Estimated by a model fitted to DFT

Formula  Case  Theory  Binding energy (positive if they attract) (Fermi level at the host's own trapped hole's level) [eV]
ferroelectric orthorhombic HfO2  N on O's site next to interstitial Li  ML-HSE06  -0.57